At the ML-r2SCAN+rVV10 level, amorphous Ge77Pb23 oxide (remark: a learned potential made the glass) shows a formation energy of -1.67 eV/atom.